Machine-learning estimates.

We ran ML-r2SCAN meta-GGA on Fe6Zn2Ru [P4/mmm] and found that its color coordinate L* is 81.1. We ran ML-r2SCAN meta-GGA on tetragonal ScGa2 [I41/amd] and found that its color coordinate L* is 80.0. When Nb2Ru3Ga [P-3m1] is calculated with ML-r2SCAN meta-GGA, the color coordinate L* is 79.9. When tetragonal BaRuSn3 [I4mm] is calculated with ML-r2SCAN meta-GGA, the color coordinate L* is 74.6. When tetragonal Ga4Mg [I4/m] is calculated with ML-r2SCAN meta-GGA, the color coordinate L* is 95.7. When RbSi4 [I4/mmm] is calculated with ML-r2SCAN meta-GGA, the color coordinate L* is 64.7. We ran ML-r2SCAN meta-GGA on trigonal La3Ga6Sn5 [P3112] and found that its color coordinate L* is 83.8. When TaRh5Ga4 [Pna21] is calculated with ML-r2SCAN meta-GGA, the color coordinate L* is 76.6. When AgRhBaS3 [Cmcm] is calculated with ML-r2SCAN meta-GGA, the color coordinate L* is 63.6. When Sc3US2 [I4/mmm] is calculated with ML-r2SCAN meta-GGA, the color coordinate L* is 74.5. When cubic CaYRh4 [F-43m] is calculated with ML-r2SCAN meta-GGA, the color coordinate L* is 85.0. We ran ML-r2SCAN+rVV10 on tetragonal Y16Bi3Sb6P3 [I-42m] and found that its color coordinate L* is 64.0. We ran ML-r2SCAN meta-GGA on rhombohedral LaMoSe4 [R-3m] and found that its color coordinate L* is 65.7. We ran ML-r2SCAN+rVV10 on cubic BaCu3S3 [Pm-3m] and found that its color coordinate L* is 47.2. When trigonal Rh3CoIn2 [P-3m1] is calculated with ML-r2SCAN meta-GGA, the color coordinate L* is 79.0. We ran ML-r2SCAN meta-GGA on orthorhombic Ta9Be2V3Si2 [Cmcm] and found that its color coordinate L* is 78.6. When orthorhombic CuGa2Si2 [Cmcm] is calculated with ML-r2SCAN meta-GGA, the color coordinate L* is 83.3. When Sr4Fe4Si3Pd7 [R3m] is calculated with ML-r2SCAN meta-GGA, the color coordinate L* is 76.5. When In4Ga2Ge5 [P2/m] is calculated with ML-r2SCAN meta-GGA, the color coordinate L* is 88.5. We ran ML-r2SCAN meta-GGA on HfNi2RuB [P4/mmm] and found that its color coordinate L* is 76.1. We ran ML-r2SCAN meta-GGA on trigonal SrMgCu2Ge2 [P-3m1] and found that its color coordinate L* is 65.6. When MgV2Ru3 [P-3m1] is calculated with ML-r2SCAN meta-GGA, the color coordinate L* is 85.1. We ran ML-r2SCAN meta-GGA on YCo6Zn5 [P2/m] and found that its color coordinate L* is 79.8. We ran ML-r2SCAN meta-GGA on cubic TiRuRhAu [F-43m] and found that its color coordinate L* is 83.2. We ran ML-r2SCAN meta-GGA on tetragonal Mg3TiNb3In2 [P4mm] and found that its color coordinate L* is 80.7. When monoclinic Lu6PtGe2Si7 [Pm] is calculated with ML-r2SCAN meta-GGA, the color coordinate L* is 76.7. We ran ML-r2SCAN meta-GGA on monoclinic BaAuSnTe3 [P21/m] and found that its color coordinate L* is 69.2. We ran ML-r2SCAN meta-GGA on tetragonal Ni4Rh [I4/m] and found that its color coordinate L* is 87.1. When orthorhombic Hf2RhPt [Pmc21] is calculated with ML-r2SCAN meta-GGA, the color coordinate L* is 74.8. When Ti2InAl3 [Pmmn] is calculated with ML-r2SCAN meta-GGA, the color coordinate L* is 76.8. When tetragonal Ca2PtAu3Al4 [P-4m2] is calculated with ML-r2SCAN meta-GGA, the color coordinate L* is 86.0. We ran ML-r2SCAN meta-GGA on trigonal Y4TiIr5 [P3m1] and found that its color coordinate L* is 77.7.